Properties predicted by machine learning for possibly hypothetical materials

formula; symmetry; theory; ΔE_ads(H2O) at the HSE06 level [eV]
(010) orthorhombic Sc4YP2 surface; Cmmm; an ML model of the study of adsorption in HSE06 (starting from r2SCAN's structures); -1.07